Q: What does ML-r2SCAN with hybrid band edges give for a Be$_{0.8}$Lu$_{0.2}$O$_{1.1}$ gate dielectric on 3C-SiC (remark: a learned potential made the glass; this method failed a lab check)?
A: The electron barrier height is 3.51 eV.

Task: estimate the ML-r2SCAN with hybrid band edges result for amorphous Eu0.6Y0.4O1.5 on 4H-SiC (remark: a learned potential made the glass; this method failed a lab check).
Answer: electron barrier height 0.00 eV

Task: estimate the ML-r2SCAN with hybrid band edges result for a Zn$_{0.7}$Sc$_{0.3}$O$_{1.15}$ gate dielectric on MoS$_{2}$ monolayer (remark: a learned potential made the glass; this method failed a lab check).
Answer: electron barrier height 1.42 eV

Task: estimate the ML-r2SCAN with hybrid band edges result for a Ta$_{0.7}$Ca$_{0.3}$O$_{1.25}$N$_{0.53}$ gate dielectric on GaN (remark: a learned potential made the glass; this method failed a lab check).
Answer: electron barrier height 1.00 eV